Surrogate-model predictions

compound, space group, case, theory, remark, result
fluorite CeO2, -, carbon replacing an oxygen atom paired with a vacant cerium site, ML-HSE06, shallow levels aren't counted, distance of the +2/0 level below the conduction band 1.29 eV
C, -, "Zn interstitial, q = +2, diamond-cubic", estimated r2SCAN, -, migration enthalpy 1.51 eV
α-Al2O3, R-3c, complex of Sn on the Al site and a N interstitial, ML-HSE06, -, binding energy (Fermi level at the valence band's top) -1.1 eV
zinc-blende GaAs, -, complex of a Se atom occupying an As site and the As vacancy, ML-estimated HSE06, shallow levels aren't counted, transition level above valence band (+2/0) 0.48 eV
4H-SiC, -, Lu_C substitution next to a Si atom occupying a C site, estimated HSE06, -, neutral binding energy 0.48 eV
diamond cubic Si, Fd-3m, Be_Si-Pd_Si pair, ML-HSE06, -, binding energy of the pair in charge state -2 0.5 eV
InGaZnO4, P2/m, "F-on-O substitution next to the Nb-on-In substitution, an ordered alloy", ML-estimated HSE06, -, energy released by the reaction F_O(+1) + Nb_In(+2) → F_O–Nb_In(+3) -0.61 eV
monoclinic ZrO2, -, 1NN complex of an extra Ni atom between lattice sites with the O_i defect, surrogate HSE06, -, charge-conserving binding energy for Ni_i(+1) + O_i(-2) → Ni_i–O_i(-1) 0.83 eV
alpha-quartz SiO2, P3221, nearest-neighbor pair of a Na atom at an interstitial site and a Cu atom at an interstitial site, surrogate HSE06, shallow levels aren't counted, "0/-2 level, VBM-referenced 7.69 eV"
HfO2, P21/c, "ruthenium migration by the interstitial mechanism, monoclinic, charge +1", ML-HSE06, -, energy barrier for diffusion (excluding formation) 3.14 eV
cuprite (Cu2O), -, W_Cu-W_Cu complex, ML-estimated HSE06, -, binding energy (positive if they attract) (Fermi level at the conduction band's bottom) 0.32 eV
germanium, -, first-neighbour pair formed by Cu at an interstitial site and S substituting for Ge, surrogate HSE06, -, binding energy of the +1 complex 0.79 eV
zinc-blende ZnSe, F-43m, C on Se's site next to Si on Zn's site, ML-HSE06, -, binding energy (positive if they attract) (C_Se(-2) + Si_Zn(+2) → C_Se–Si_Zn(0)) 2.26 eV
wurtzite GaN, -, interstitial N beside Na in place of one Ga atom, ML-predicted HSE06, shallow levels aren't counted, energy of the +1/0 transition above the valence band top 1.24 eV
β-Si3N4, -, P_N-O_i pair, ML-HSE06, -, binding energy of the complex formed via P_N(+1) + O_i(0) → P_N–O_i(+1) 2.45 eV
wurtzite AlN, -, Co interstitial next to a single Sc atom replacing Al, ML-estimated HSE06, shallow levels aren't counted, (+3/+2) level measured from the valence band maximum 0.12 eV